* RuSc on amorphous HfSiO4: ML-DFT-r2SCAN (remark: a learned potential made the glass) W_sep (unrelaxed) 2.6 J/m²
* amorphous La74Zr26 oxide: ML-r2SCAN with HSE06's shift (remark: a learned potential made the glass; this method failed a lab check) predicted optical band gap E_g from the Tauc plot 5.1 eV
* LaGePIr2 (P3221, No. 154): ML-DFT-r2SCAN ΔE_f -1.0 eV/atom
* Al2Mg3La (P63/mmc, No. 194): ML-DFT-r2SCAN ΔE_f -0.2 eV/atom
* Rb3CrCl6 (R-3c): ML-r2SCAN+U+rVV10 CBM effective mass 11 m_e
* ZrPd3/InGaP2(001) Schottky junction: ML-DFT-r2SCAN γ_int 0.8 J/m²
* BiFeO3 (R-3, No. 148): ML-r2SCAN+U and HSE06 ε_∞ 5.2
* ZrLa6O12 (R-3, No. 148): ML-DFT-r2SCAN (remark: without LO-TO splitting) top zone-centre optical mode 605 cm^-1
* amorphous GeAsPTe (atomic ratio Ge:As:P:Te = 28:27:7:38): ML-r2SCAN+rVV10 (remark: a learned potential made the glass) energy of formation ΔE_f 0.1 eV/atom
* HfRh on AlP(110): ML-DFT-r2SCAN γ_int 0.5 J/m²
* Ge2TeSe (Pm, No. 6), F at the Se position (F(Se)): ML-r2SCAN+rVV10 with HSE06 band edges (remark: further charges may be stable) acceptor ionization energy (0/1-) 0.0 eV
* AlMn2B2 (P4/mbm, No. 127): ML-DFT-r2SCAN predicted E_g 0.0 eV
* amorphous SbSeS (atomic ratio Sb:Se:S = 27:55:18): an ML model of a learned potential ρ 4.7 g/cm³
* amorphous Ta0.9Hf0.1O2.45/Si3Ge: ML-r2SCAN with hybrid band edges (remark: a learned potential made the glass; this method failed a lab check) CBO (Ta0.9Hf0.1O2.45 relative to Si3Ge) 0.8 eV
* HfAg4Si2 (P42/mnm): ML-DFT-r2SCAN ω_p 3.7 eV
* Ru2AuGa3 (P4/mmm): ML-DFT-r2SCAN bulk elastic modulus 186 GPa